Approximate values: calculated results with some random noise added.

For the electron barrier from the first layer into the second for In0.5625Al0.4375As0.25P0.75/In0.125Al0.875As0.875P0.125 on InP(001), the approximate HSE06+SOC value is about -0.09 eV.
Within the approximate HSE approximation, the segregation energy (from the interior of Si) for Bi in place of Ge or Si at the interface of Ge on Si(111) (1.95×10¹⁴ per cm²) takes the value 0.05 eV.
Next is a Σ9(221) grain boundary in Cu with C at interstitial site 1, O at the loose substitutional site and S at the tight substitutional site, where approximate r²SCAN puts the segregation energy per defect at about -0.7 eV.
Turning to interfacial Zn occupying Ga or In lattice sites in the In0.5Ga0.5As/InP(001) heterostructure (0.72×10¹⁴ per cm²), the approximate r²SCAN segregation energy (from the interior of InP) amounts to -0.18 eV.
Property: migration barrier (in all three dimensions); system: interstitial Zn diffusion in Al2O3 (R-3c, #167, corundum, q=+2); approximate r²SCAN value: 2.11 eV.
For the conduction offset (film less substrate) of Fm-3m BaS(100) on P63/mmc SrAgP(10-12), approximate r²SCAN+rVV10 with HSE06 band edges yields -0.44 eV.
The electron barrier from the lower sheet into the upper for a bilayer with PtS2 on top of WSeTe, according to approximate r²SCAN+rVV10 with HSE06 band edges, is -0.9 eV.
Modelling N in place of As or P at the interface of In0.5Ga0.5As on InP(001) (1.43×10¹⁴ per cm²) with approximate r²SCAN, one finds that the partition energy (inside In0.5Ga0.5As less inside InP) is 0.1 eV.
System: Ga migration by the vacancy mechanism in Ru (P63/mmc, hcp, on Ru's site, paired with a vacancy of Ru); functional: approximate r²SCAN; activation energy of diffusion: about 4.91 eV.
Turning to In in place of Ge or Si at the interface of Si0.5Ge0.5 on Ge(001) (1.55×10¹⁴ per cm²) (remark: the alloy is an ordered stand-in), the approximate r²SCAN partition energy (inside Si0.5Ge0.5 less inside Ge) amounts to about 0.2 eV.
